Ca-La-Zn compound CaLaZn₂ (Fm-3m), (100) slab; ML-DFT-r2SCAN; work function 3.51 eV
Ru2WO6 (P-421m), (100) surface; ML-DFT-r2SCAN; work function 5.66 eV
Nd-Zn compound NdZn₅ (P6/mmm), (10-11) slab; ML-DFT-r2SCAN; work function 4.15 eV
LaMnCoSi₂ (lanthanum manganese cobalt silicide) (I-4m2), (001) slab; ML-DFT-PBEsol; work function 2.01 eV